Predictions of a model fitted to DFT (not first-principles results)

When tetragonal Cs2MgF5 in P4/mmm, no. 123 is calculated with ML-r²SCAN, the conduction-band effective mass is 8.8 m_0. We ran ML-r²SCAN+rVV10 on C28H32I2SnN8O2 in P-1 and found that its conduction-band effective mass is 7.1 m_0. When monoclinic InNbAsO6 in C2/c, no. 15 is calculated with ML-r²SCAN, the conduction-band effective mass is 1.21 m_0. When monoclinic KRbPoBr6 in C2, no. 5 is calculated with ML-r²SCAN+rVV10, the conduction-band effective mass is 1.86 m_0. We ran ML-r²SCAN on monoclinic V2MoPtF12 in P2_1/c, no. 14 and found that its conduction-band effective mass is 13.4 m_0. When NaAlSiO4 in R3 is calculated with ML-r²SCAN, the conduction-band effective mass is 0.50 m_0. When orthorhombic Hf3ScSn4F29 in Immm, no. 71 is calculated with ML-r²SCAN, the conduction-band effective mass is 1.24 m_0. When rhombohedral CeCr(BO3)2 in R-3, no. 148 is calculated with ML-r²SCAN+U, the conduction-band effective mass is 4.0 m_0. When Mg4Cd2CoSiS6O2 in Cm is calculated with ML-r²SCAN, the conduction-band effective mass is 3.9 m_0. When trigonal K2Tl4O7 in P-31m, no. 162 is calculated with ML-r²SCAN, the conduction-band effective mass is 0.203 m_0. When tetragonal FrCa2Ta3S10 in P4/mmm, no. 123 is calculated with ML-r²SCAN, the conduction-band effective mass is 0.33 m_0. We ran ML-r²SCAN+U on cubic KRb2MoF6 in Fm-3m, no. 225 and found that its conduction-band effective mass is 0.53 m_0. When monoclinic Na3InF6 in C2, no. 5 is calculated with ML-r²SCAN+rVV10, the conduction-band effective mass is 0.65 m_0. When Y3CrSe6 in Pnnm is calculated with ML-r²SCAN, the conduction-band effective mass is 0.48 m_0. When orthorhombic ZrSn2S4 in Pnma, no. 62 is calculated with ML-HSE06 with spin-orbit coupling where it matters, over all directions, the conduction-band effective mass is 0.74 m_0. When triclinic Ti5VWO12 in P1, no. 1 is calculated with ML-r²SCAN+U, the conduction-band effective mass is 5.3 m_0.